Formula, Space group, Case, Theory, Result
GaZn2CuSe4, No. 21, at T = 300 K, ML-DFT-r2SCAN, isotopically pure lattice thermal conductivity 9.3 W/(m·K)
OsKOCl4, No. 3, at T = 300 K, ML-DFT-r2SCAN, isotopically pure lattice thermal conductivity 0.89 W/(m·K)
Sc3AsTe6, No. 2, -, ML-r²SCAN+rVV10, "lattice contribution to the thermal conductivity at 300 K (directional average, single isotope per element, r2SCAN + BTE) 1.32 W/(m·K)"
RhCaNaH6, No. 216, at T = 300 K, ML-DFT-r2SCAN, isotopically pure lattice thermal conductivity 9.8 W/(m·K)
Al3Mg2B26N29, No. 5, -, ML-DFT-r2SCAN, "lattice contribution to the thermal conductivity at 300 K (directional average, single isotope per element, r2SCAN + BTE) 78 W/(m·K)"
strontium nickelate, No. 12, at T = 300 K, ML-r²SCAN+U, isotopically pure lattice thermal conductivity 4.3 W/(m·K)
Cu4CaRaO8, No. 65, temperature: 300, ML-DFT-r2SCAN, "lattice contribution to the thermal conductivity at 300 K (directional average, single isotope per element, r2SCAN + BTE) 10.9 W/(m·K)"
Se8S, No. 5, -, ML-r²SCAN+rVV10, "lattice contribution to the thermal conductivity at 300 K (directional average, single isotope per element, r2SCAN + BTE) 1.55 W/(m·K)"
PdAs2S4, P3, temperature: 300, ML-r²SCAN+rVV10, "lattice contribution to the thermal conductivity at 300 K (directional average, single isotope per element, r2SCAN + BTE) 2.51 W/(m·K)"
Cu2GaAlS4, I-42m, at 300 K, ML-DFT-r2SCAN, isotopically pure lattice thermal conductivity 9.2 W/(m·K)
VZnKO4, No. 14, temperature: 300, ML-DFT-r2SCAN, "lattice contribution to the thermal conductivity at 300 K (directional average, single isotope per element, r2SCAN + BTE) 0.74 W/(m·K)"
TiAuCsSe3, No. 15, at T = 300 K, ML-r²SCAN+rVV10, isotopically pure lattice thermal conductivity 0.78 W/(m·K)
Ni21GdKCs14Te32, No. 166, at T = 300 K, ML-r²SCAN+rVV10, isotopically pure lattice thermal conductivity 0.55 W/(m·K)
Sr3Sn2S7, P21/c, at 300 K, ML-r²SCAN+rVV10, isotopically pure lattice thermal conductivity 0.62 W/(m·K)
AlCaGeH, No. 156, at T = 300 K, ML-DFT-r2SCAN, isotopically pure lattice thermal conductivity 6.6 W/(m·K)
HfZnCuO4, No. 74, at T = 300 K, ML-DFT-r2SCAN, isotopically pure lattice thermal conductivity 9.6 W/(m·K)
NbKO2, No. 187, temperature: 300, ML-DFT-r2SCAN, "lattice contribution to the thermal conductivity at 300 K (directional average, single isotope per element, r2SCAN + BTE) 34 W/(m·K)"
C41H35FeNP2, P1, -, ML-r²SCAN+rVV10, "lattice contribution to the thermal conductivity at 300 K (directional average, single isotope per element, r2SCAN + BTE) 1.64 W/(m·K)"
CuLi6O4, No. 137, -, ML-DFT-r2SCAN, "lattice contribution to the thermal conductivity at 300 K (directional average, single isotope per element, r2SCAN + BTE) 5.9 W/(m·K)"
Ti2NiPtGe2, Pm, -, ML-r²SCAN+rVV10, "lattice contribution to the thermal conductivity at 300 K (directional average, single isotope per element, r2SCAN + BTE) 16.9 W/(m·K)"
ordered CaSn0.5Ge0.5N2, No. 31, at T = 300 K, ML-DFT-r2SCAN, isotopically pure lattice thermal conductivity 16.1 W/(m·K)
Rb2GeTeS2, C2/m, -, ML-r²SCAN+rVV10, "lattice contribution to the thermal conductivity at 300 K (directional average, single isotope per element, r2SCAN + BTE) 0.51 W/(m·K)"
Bi3Cr3Al2Sb5Se2O30, No. 9, at T = 300 K, ML-DFT-r2SCAN, isotopically pure lattice thermal conductivity 3.06 W/(m·K)
MgSnN2, Pna21, at 300 K, ML-DFT-r2SCAN, isotopically pure lattice thermal conductivity 50 W/(m·K)
B2TeO6, No. 148, at T = 300 K, ML-DFT-r2SCAN, isotopically pure lattice thermal conductivity 16.1 W/(m·K)
antifluorite lithium oxide, -, at T = 300 K, ML-DFT-r2SCAN, isotopically pure lattice thermal conductivity 24.1 W/(m·K)
MnBe4O5, No. 31, -, ML-DFT-r2SCAN, "lattice contribution to the thermal conductivity at 300 K (directional average, single isotope per element, r2SCAN + BTE) 36 W/(m·K)"
ScLaP2Se8, No. 2, -, ML-DFT-r2SCAN, "lattice contribution to the thermal conductivity at 300 K (directional average, single isotope per element, r2SCAN + BTE) 0.78 W/(m·K)"
ordered Al0.875Ga0.125As, No. 216, -, ML-r²SCAN+rVV10, "lattice contribution to the thermal conductivity at 300 K (directional average, single isotope per element, r2SCAN + BTE) 62 W/(m·K)"
ordered Ba2Ge0.5Si0.5S4, No. 26, at T = 300 K, ML-DFT-r2SCAN, isotopically pure lattice thermal conductivity 0.99 W/(m·K)
Li2Cs2GeO4, No. 2, -, ML-DFT-r2SCAN, "lattice contribution to the thermal conductivity at 300 K (directional average, single isotope per element, r2SCAN + BTE) 1.08 W/(m·K)"
ordered In0.2Ga0.8S, No. 58, at T = 300 K, ML-r²SCAN+rVV10, isotopically pure lattice thermal conductivity 6.9 W/(m·K)